GeSi2N4 [R-3m] | ML-r²SCAN with spin–orbit coupling | valence spin splitting 0.0 meV